Task: estimate the ML-HSE result for Se on In's site in AgInSe2 (I-42d) (remark: further charges may be stable).
Answer: (+/0) charge transition level above the VBM 0.37 eV

Q: What does ML-r²SCAN+rVV10 give for Pd(001) in contact with LaInO3(100) (remark: this method failed a lab check)?
A: The work of separation is 1.68 J/m^2.